Estimated by a model fitted to DFT

ML-predicted r²SCAN+rVV10 gives the cubic Pt(110)/cubic NiSi2(110) interface an ideal work of separation of 4.5 J/m2.

ML-predicted r²SCAN+rVV10 predicts that Pm-3m LaMg(110) on Cmcm Hf3AlN(001) has an ideal work of separation of 2.2 J/m2.

ML-predicted r²SCAN+rVV10 gives the hexagonal Nb2GaC(0001)/cubic Pd13Te3(111) interface an ideal work of separation of 4.5 J/m2.

ML-predicted r²SCAN+rVV10 gives the cubic Pd3Sn(100)/cubic GaP(110) interface (remark: this method failed a lab check: work of separation) an ideal work of separation of 2.5 J/m2.

ML-predicted r²SCAN+rVV10 gives Pm-3m NbIr3(111) on C2/m NbTe2(20-1) an ideal work of separation of 1.9 J/m2.

ML-predicted r²SCAN+rVV10 gives Au(111) on LaScO3(010) (orthorhombic perovskite structure) (remark: this method failed a lab check: a work of adhesion's change between two substrates) an ideal work of separation of 1.1 J/m2.

ML-predicted r²SCAN+rVV10 gives the cubic Nb3Sn(100)/tetragonal Sr4As2O(001) interface (remark: this method failed a lab check: work of separation) an ideal work of separation of 1.4 J/m2.

ML-predicted r²SCAN+rVV10 predicts that the cubic Pb(100)/hexagonal Mg(0001) interface has an ideal work of separation of 1 J/m2.

ML-predicted r²SCAN+rVV10 predicts that the tetragonal FeF2(110)/tetragonal AuBr(001) interface has an ideal work of separation of 0.2 J/m2.

ML-predicted r²SCAN+rVV10 gives C2/m TaSb2(20-1) on Fd-3m Ca2Ta2O7(100) (remark: this method failed a lab check: work of separation) an ideal work of separation of 0.8 J/m2.

ML-predicted r²SCAN+rVV10 predicts that the hexagonal Pt2B(0001)/rhombohedral InF3(01-12) interface (remark: this method failed a lab check: work of separation) has an ideal work of separation of 1 J/m2.

ML-predicted r²SCAN+rVV10 gives the tetragonal Sn(110)/orthorhombic Ba3P4(010) interface (remark: this method failed a lab check: work of separation) an ideal work of separation of 0.9 J/m2.